These calculated values have been blurred a little, so none is exact.

The approximate DFT-HSE06 functional places the (-/0) level relative to the valence band maximum for the Y–Mg complex (Y_{Hf}–Mg_{Hf}) in ferroelectric orthorhombic hafnium dioxide at 0.9 eV.
When C in place of N at the interface of In0.25Ga0.75N on GaN(0001) (2.85×10¹⁴ per cm²) is treated with approximate DFT-r2SCAN, the segregation energy E_seg from the In0.25Ga0.75N interior is about -0.11 eV.
Modelling InAs0.6875P0.3125/In0.8125Ga0.1875As on a (001) InAs0.6875P0.3125 substrate with approximate HSE06+SOC, one finds that the valence band step from In0.8125Ga0.1875As to InAs0.6875P0.3125 is -0.06 eV.
For the segregation energy relative to bulk germanium for C_Ge or C_Si at the Ge/Si(001) interface (1.69×10¹⁴ per cm²), the approximate DFT-r2SCAN value is -0.44 eV.
With approximate r2SCAN+rVV10 with HSE06 band edges, the n-type barrier height for a La(0001) [P6_3/mmc]/Si3N4(10-10) [P31c] stack (remark: this method failed a lab check: a barrier's change between two metals on one substrate) is 3.0 eV.
Evaluating the work of separation W_sep without relaxation for a-Al2O3 with an Au3Ti metal gate (remark: a learned potential made the glass) with approximate DFT-r2SCAN gives about 1.3 J/m2.
The table lists the approximate DFT-r2SCAN energy required to form a vacancy for vacancy-mediated Si diffusion on the Ni sublattice in fcc nickel (Fm-3m) as 1.34 eV.
Note that the approximate DFT-HSE06 E_b (positive means attraction) for neutral defects for a zinc–oxygen divacancy (V_{Zn}–V_{O}) in IGZO (P2/m, an ordered alloy) (remark: the host may rearrange around v_Zn(0)) is about 4.74 eV.
